# Neural-network predictions for possibly hypothetical materials (not calculations)

Compound & Space group & Functional & Δn (long-wavelength limit) \\
\hline
Pb2Mn3(HAsO4)2(AsO4)2 & P21/c & ML-r²SCAN+U shifted to the HSE06 gap & 0.0240 \\
Ga$_{2}$ZnSe$_{3}$Te & #1 & ML-r²SCAN+rVV10 shifted to the HSE06 gap & 0.036 \\
monoclinic BiO6PtSb & No. 13 & ML-r²SCAN shifted to the HSE06 gap & 0.108 \\
KYMoO$_{8}$S & #82 & ML-r²SCAN shifted to the HSE06 gap+SOC & 0.029 \\